Estimates for ideal, clean interfaces

According to estimated r²SCAN+rVV10, hexagonal WC(11-20) grown on TiO2(101) (I4_1/amd) (remark: this method failed a lab check: work of separation) has a work of separation (WoS) of 2.22 J m⁻².